Predictions of a model fitted to DFT for known or invented materials

BaSiSe2S (#62); ML-r2SCAN; electron effective mass: 0.83 m₀